| Formula | Symmetry | Theory | B0 [GPa] |
|---|---|---|---|
| Li4Si | #11 | ML-r²SCAN+rVV10 | 29 |